Rough figures, taken from calculations and perturbed at random.

For reference, the approximate r²SCAN migration barrier (in all three dimensions) for V<sub>Co</sub>-mediated Mo<sub>Co</sub> diffusion in fluorite-type CoSi<sub>2</sub> is about 2.7 eV.
Estimated migration barrier (in all three dimensions) for Mn<sub>i</sub> diffusion in zinc-blende BAs (neutral, unpaired electrons: 3) (approximate HSE): 1.5 eV.
When B migration by the interstitial mechanism in GaP (F-43m, zinc-blende, charge -1) is treated with approximate HSE, the migration barrier (in all three dimensions) is 1.29 eV.
Approximate HSE | S<sub>i</sub> diffusion in wurtzite AlN (-2 charge state) (remark: r2SCAN's barrier changed by +0.35 eV from the smaller supercell to the larger, so it may not be converged in the cell's size) | migration barrier (within the (0 0 1) plane) | about 1.1 eV
At the approximate r²SCAN level, the migration barrier (in all three dimensions) for W migration by the interstitial mechanism in Si (Fd-3m, diamond-cubic, charge 0) (remark: At the highest saddle the closed shell isn't the lowest electronic state; If the spin changes on the way, to 2 unpaired electrons, the barrier in r2SCAN could be as low as 2.33 eV; If the spin changes on the way, to 2 unpaired electrons, the barrier in HSE06 could be as low as 2.27 eV; If the spin changes on the way, to 4 unpaired electrons, the barrier in r2SCAN in the smaller cell could be as low as 2.49 eV) is 2.20 eV.
Within the approximate r²SCAN approximation, the migration barrier (along [0 0 1]) for Ta<sub>i</sub> diffusion in zircon-type ZrSiO<sub>4</sub> (+2 charge state, unpaired electrons: 1) takes the value 0.23 eV.
[approximate HSE] The migration barrier (along [0 0 1]) for Ag<sub>i</sub> diffusion in β-Si<sub>3</sub>N<sub>4</sub> (+1 charge state) is about 0.15 eV.
In the approximate HSE description of V<sub>Ti</sub>-mediated W<sub>Ti</sub> diffusion in anatase TiO<sub>2</sub> (-2 charge state), the migration barrier (along [1 0 0]) is 3.19 eV.
If you need the migration barrier (in all three dimensions) for W<sub>i</sub> diffusion in bixbyite Y<sub>2</sub>O<sub>3</sub> (+6 charge state) (remark: In r2SCAN a form with the displaced host atom further from the guest, or the host further rearranged, lies up to 0.9 eV below the lowest compact form), approximate r²SCAN gives about 1.80 eV.
[approximate r²SCAN] The migration barrier (in all three dimensions) for Cl migration by the interstitial mechanism in Si (Fd-3m, diamond-cubic, charge +1) (remark: The program warned of excitonic_instability at the lowest form or on the highest hop, so an electronic state may not be the lowest; At the highest saddle the closed shell isn't the lowest electronic state) is about 2.09 eV.
